Estimates, from a fitted model

Summary
Sr0.95Ti0.9Cu0.1O3
ML-estimated fundamental band gap: 2.53 electron-volts